Estimated by a model fitted to DFT

* corundum (Al2O3), Al-site P adjacent to Al-site Zr: ML-HSE06 binding energy (positive if they attract) (between neutral defects) 1.55 eV